## melt-quenched amorphous Te₀.₅₅Se₀.₄₅
ML-r²SCAN+rVV10 results
remark: a learned potential made the glass
per-atom formation energy: 0.10 eV/atom

## CoBiLi₄O₆ [C2]
ML-r²SCAN+U results
effective hole mass: 4.6 m_e

## amorphous Al₀.₈Ta₀.₂O₁.₀₃N₀.₄₄/GaN heterojunction
ML-r²SCAN with hybrid band edges results
remark: a learned potential made the glass; this method failed a lab check
conduction band offset (CBO, Al₀.₈Ta₀.₂O₁.₀₃N₀.₄₄ relative to GaN): 1.67 eV

## CaC₂ (103) surface [I4/mmm]
ML-DFT (r2SCAN) results
ΔE_H* (r2SCAN): 0.13 eV

## NbBiO₄ [C2/m]
ML-DFT (r2SCAN) results
orientation-averaged linear expansion coefficient α(300 K): 4.2 10⁻⁶/K

## TaGa₂O₅ [P1]
ML-DFT (r2SCAN) results
effective hole mass: 2.74 m_e

## NaTaO3/BiAl0.25Sc0.75O3 heterostructure, coherently strained to (001)-oriented LaAlO3
an ML model of a dielectric-dependent hybrid + SOC results
remark: this method failed a lab check
VBO (NaTaO₃ relative to BiAl₀.₂₅Sc₀.₇₅O₃): -1.45 eV

## AuIn₂(111)/1L WSSe (S side down) contact
ML-r²SCAN+rVV10 results
ideal work of separation (unrelaxed): 0.42 J/m2